Values estimated by a neural network for known or invented materials:

Calculations on triclinic VCrAu4 [P-1, No. 2] with ML-r2SCAN meta-GGA yield a hole mass of 1.78 m_e.
Calculations on a neutral Te vacancy in K3Ba7Ca3Sc3Sb2Te13 [P2/m] (Te-rich) with ML-r²SCAN+rVV10 yield a formation energy of 4.41 eV.
Calculations on ZrGa2 on O-terminated diamond(111) with ML-r2SCAN meta-GGA yield an interface energy of -4.87 J/m².
With ML-r2SCAN meta-GGA, we obtain for the largely disordered Al3Ir/amorphous ZrO2 interface (remark: a learned potential made the glass) a unrelaxed work of separation of 2.75 J/m².
With ML-r²SCAN+rVV10, we obtain for GdAlO3(001) deposited on Ca2GeO4(100) (remark: this method failed a lab check) a work of separation of 1.39 J/m².
Calculations on ZrSi2 on Ge(111) with ML-r²SCAN with HSE06 band edges (remark: this method failed a lab check) yield an electron barrier of 0.49 eV.
With ML-r²SCAN+rVV10, we obtain for spinel MgCr2O4 (evaluated at temperature T = 300 K) an isotopically pure lattice thermal conductivity of 59 W/(m K).
With ML-r2SCAN meta-GGA, we obtain for a dilute Sn solute in Ir [Fm-3m] a heat of solution from its element of 0.57 eV.
Calculations on crystalline AlPb on amorphous HfO2 with 7 O/nm² between them with ML-r2SCAN meta-GGA (remark: a learned potential made the glass; this method failed a lab check) yield an effective work function of 3.96 eV.
With ML-r²SCAN+rVV10 with HSE06 band edges, we obtain for Zr3Al3C5(0001) deposited on Ag2ZnSiO4(010) (remark: this method failed a lab check) an electron barrier of 0.22 eV.
With ML-r²SCAN with HSE06 band edges, we obtain for RuB2 deposited on AlGaSb2(001) (remark: this method failed a lab check) an electron barrier of 0.42 eV.
Calculations on the (010) surface of Sc3Te2S [Immm] with ML-r2SCAN meta-GGA yield a work function of 3.16 eV.
Calculations on the (0 1 0) facet of monoclinic BAlO2(O2) [Cm, No. 8] with ML-r²SCAN+rVV10 yield a surface energy of 1.11 J/m².
With ML-r²SCAN+rVV10 with HSE06 band edges, we obtain for the BaZrO3(110)/cubic CsPbBr3(100) interface a valence offset (film less substrate) of -2.19 eV.
Calculations on amorphous Si76Al24 oxynitride with 76% N with ML-r²SCAN+rVV10 (remark: a learned potential made the glass) yield a formation energy of -1.54 eV/atom.
Calculations on Co4SnS8 [F-43m] with ML-r²SCAN+rVV10 yield a mean lattice thermal conductivity with one isotope of each element at 300 K by the Boltzmann equation in r2SCAN of 15.0 W/(m K).